Estimates, from a fitted model

ML-estimated mean atomic volume [Å³ per atom]
LaMnNi₃: 15.8
ErNi₃N₃: 10.6
TmLa₂O₄Cl: 17.6
Ni₄NbP₂: 11.8
Ca₂Y₂Sn₂O₉: 13.2
SrAg₀.₇Na₀.₃ScSe₃: 24
GdSe6P3H6: 19.5
ErCu₄Ni: 14.0
hexagonal NdAgGe (P6₃mc): 22
K₂H₄W₂C₄O₁₅: 12.5
Cs₃Br₅Pd: 40
Pr₂Be₂SiO₇: 11.4
Cs2HfBr6: 36
EuCd₁.₉₇Be₀.₀₃Sb₂: 30
Na6GeSO8: 12.9
NaNb₄O₆: 12.0
Tl₂RbWF₆: 19.0
TiC₀.₈₁N₀.₁₉: 10.3
PSe2NF10: 15.2
cubic Ba₂HoBiO₆ (Fm3̄m): 15.7
FeP₄C₃.₉₅Si₀.₀₅O₁₀: 15.8
Ti₂MnRuBrO₁₃: 16.3
Ba₇Pt₆S₁₉: 24
FeGaCoO₄: 10.4
P42nm PGeSbO6: 12.7
C₂H₆Cu: 8.4
Tl2EuSe2: 31
triclinic CClH₅NdO₈S₂ (P1̄): 12.0
Nd₄GaBiS₉: 23
ScH₂C₄S₃: 17.0
LaCrS1.9Se0.1O: 17.4
B₂₉Li₂: 7.5